Q: What does ML-DFT-r2SCAN give for the (010) surface of Ba5Ga4Te4S7 (Imm2)?
A: The ionisation energy is 5.47 eV.

Task: estimate the ML-r2SCAN+U result for Bi28Mo2O47 (#1).
Answer: predicted E_gap 1.50 eV

Task: estimate the ML-r2SCAN+rVV10 result for amorphous Si7N3 (2.588 g/cm3) (remark: a learned potential made the glass).
Answer: energy of formation ΔEf -0.37 eV atom⁻¹

Q: What does ML-DFT-r2SCAN give for a Ni3Cu/a-Al2O3 gate stack (remark: a learned potential made the glass)?
A: The unrelaxed interfacial separation energy per unit area is 1.44 J m-2.

Task: estimate the ML model of the study of a defect (r2SCAN, against HSE06's band edges) result for a N substitutional on O (N_{O}) in CaTiO3 (#62) (remark: further charges may be stable).
Answer: ΔEf of the defect at midgap under optimal growth conditions for its formation 2.10 eV

Q: What does ML-r2SCAN+U give for Ca2MnCeO6 (#148)?
A: The predicted E_gap is 2.20 eV.

Q: What does an ML model of a dielectric-dependent hybrid+SOC give for the YScO3/YSc0.5In0.5O3 heterojunction, strained to SrZrO3 (001) (remark: this method failed a lab check)?
A: The conduction band step from YScO3 to YSc0.5In0.5O3 is -0.19 eV.

Task: estimate the ML-RPBE result for Zr3Co2IrGa3(0001) surface (#189).
Answer: DFT-RPBE adsorption energy E_ads of N -1.34 eV